# A fitted model's guesses

## a-ScGeYSrON (16.6 at.% Sc, 9.8 at.% Ge, 8.5 at.% Y, 7.6 at.% Sr, 43.2 at.% O and 14.4 at.% N)
ML-r2SCAN+rVV10 results
remark: a learned potential made the glass
elastic modulus (E): 102 GPa

## amorphous Co54B33Si5Y8
ML-r2SCAN meta-GGA results
remark: a learned potential made the glass; the modulus is about 15% above a fully relaxed glass's
elastic modulus (E): 181 GPa

## amorphous hafnium tantalum zirconium oxide (Ta/(Hf+Ta+Zr) = 0.17, Zr/(Hf+Ta+Zr) = 0.06)
ML-r2SCAN+rVV10 results
remark: a learned potential made the glass
elastic modulus (E): 142 GPa

## amorphous Co66O17Zr17
ML-r2SCAN meta-GGA results
remark: a learned potential made the glass; the modulus is about 15% above a fully relaxed glass's
elastic modulus (E): 135 GPa

## a-GeON (39.8 at.% Ge, 21.7 at.% O and 38.6 at.% N)
ML-r2SCAN+rVV10 results
remark: a learned potential made the glass
elastic modulus (E): 109 GPa

## Ag–Zr–B metallic glass (49 at.% Ag, 13 at.% Zr and 38 at.% B)
ML-r2SCAN+rVV10 results
remark: a learned potential made the glass
elastic modulus (E): 88 GPa

## a-Al–As–S (64 at.% Al, 29 at.% As and 7 at.% S)
ML-r2SCAN+rVV10 results
remark: a learned potential made the glass
elastic modulus (E): 73 GPa

## a-SiC (atomic ratio Si:C = 3:97, mass density 3.193 g cm⁻³)
ML-r2SCAN+rVV10 results
remark: a learned potential made the glass
elastic modulus (E): 682 GPa

## amorphous Zr60Ta25Ti10Lu5 oxide
ML-r2SCAN+rVV10 results
remark: a learned potential made the glass
elastic modulus (E): 124 GPa

## a-Ga–Hf–Te–Se (18 at.% Ga, 9 at.% Hf, 58 at.% Te and 15 at.% Se)
ML-r2SCAN+rVV10 results
remark: a learned potential made the glass
elastic modulus (E): 25 GPa

## a-Ta–Fe–B–C (26 at.% Ta, 19 at.% Fe, 20 at.% B and 35 at.% C)
ML-r2SCAN meta-GGA results
remark: a learned potential made the glass; the modulus is about 15% above a fully relaxed glass's
elastic modulus (E): 206 GPa

## amorphous tungsten silicon phosphorus germanium oxide (Si/(W+Si+P+Ge) = 0.24, P/(W+Si+P+Ge) = 0.17, Ge/(W+Si+P+Ge) = 0.14)
ML-r2SCAN+rVV10 results
remark: a learned potential made the glass
elastic modulus (E): 41 GPa

## amorphous La68Y32 oxide
ML-r2SCAN+rVV10 results
remark: a learned potential made the glass
elastic modulus (E): 83 GPa

## amorphous Ge42Ga14Te29Se15
ML-r2SCAN+rVV10 results
remark: a learned potential made the glass
elastic modulus (E): 38 GPa

## a-SiZrON (34.8 at.% Si, 2.6 at.% Zr, 38.2 at.% O and 24.4 at.% N)
ML-r2SCAN+rVV10 results
remark: a learned potential made the glass
elastic modulus (E): 135 GPa

## amorphous aluminum zirconium tellurium oxide (Zr/(Al+Zr+Te) = 0.23, Te/(Al+Zr+Te) = 0.06)
ML-r2SCAN+rVV10 results
remark: a learned potential made the glass
elastic modulus (E): 142 GPa

## a-Ge–Sb–Te (18 at.% Ge, 51 at.% Sb and 31 at.% Te)
ML-r2SCAN+rVV10 results
remark: a learned potential made the glass
elastic modulus (E): 29 GPa

## amorphous Te49Zr47W4 oxide
ML-r2SCAN+rVV10 results
remark: a learned potential made the glass
elastic modulus (E): 66 GPa

## amorphous Ba53Cu47 oxide
ML-r2SCAN+rVV10 results
remark: a learned potential made the glass
elastic modulus (E): 43 GPa

## Mo–Pb–B metallic glass (78 at.% Mo, 17 at.% Pb and 5 at.% B)
ML-r2SCAN meta-GGA results
remark: a learned potential made the glass; the modulus is about 15% above a fully relaxed glass's
elastic modulus (E): 113 GPa

## Zr–Mo–Co–Al metallic glass (70 at.% Zr, 13 at.% Mo, 9 at.% Co and 8 at.% Al)
ML-r2SCAN meta-GGA results
remark: a learned potential made the glass; the modulus is about 15% above a fully relaxed glass's
elastic modulus (E): 78 GPa

## a-SiBLaAlON (33.9 at.% Si, 3.4 at.% B, 3 at.% La, 2.1 at.% Al, 11.5 at.% O and 46.1 at.% N)
ML-r2SCAN+rVV10 results
remark: a learned potential made the glass
elastic modulus (E): 195 GPa

## amorphous aluminum silicon yttrium oxide (Si/(Al+Si+Y) = 0.42, Y/(Al+Si+Y) = 0.08)
ML-r2SCAN+rVV10 results
remark: a learned potential made the glass
elastic modulus (E): 99 GPa

## amorphous zinc indium tin tungsten oxide (In/(Zn+In+Sn+W) = 0.3, Sn/(Zn+In+Sn+W) = 0.17, W/(Zn+In+Sn+W) = 0.14)
ML-r2SCAN+rVV10 results
remark: a learned potential made the glass
elastic modulus (E): 95 GPa

## amorphous hafnium silicon lanthanum oxide (Si/(Hf+Si+La) = 0.16, La/(Hf+Si+La) = 0.12)
ML-r2SCAN+rVV10 results
remark: a learned potential made the glass
elastic modulus (E): 123 GPa

## amorphous aluminum strontium boron silicon oxide (Sr/(Al+Sr+B+Si) = 0.13, B/(Al+Sr+B+Si) = 0.09, Si/(Al+Sr+B+Si) = 0.07)
ML-r2SCAN+rVV10 results
remark: a learned potential made the glass
elastic modulus (E): 106 GPa

## a-B<sub>0.614</sub>N<sub>0.386</sub>:H (30 at.% H, mass density 2.346 g cm⁻³)
ML-r2SCAN+rVV10 results
remark: a learned potential made the glass
elastic modulus (E): 280 GPa

## amorphous C27N29Si20B24 at 2.426 g/cm³
ML-r2SCAN+rVV10 results
remark: a learned potential made the glass
elastic modulus (E): 208 GPa

## amorphous Al53Ge47 oxynitride with 19% N
ML-r2SCAN+rVV10 results
remark: a learned potential made the glass
elastic modulus (E): 127 GPa

## a-Zn-In-Sn-O (cation ratio Zn:In:Sn = 75:15:10)
ML-r2SCAN+rVV10 results
remark: a learned potential made the glass
elastic modulus (E): 101 GPa

## amorphous Ge29Te41S30
ML-r2SCAN+rVV10 results
remark: a learned potential made the glass
elastic modulus (E): 20 GPa

## amorphous Si87Zr8B5 oxynitride with 77% N
ML-r2SCAN+rVV10 results
remark: a learned potential made the glass
elastic modulus (E): 203 GPa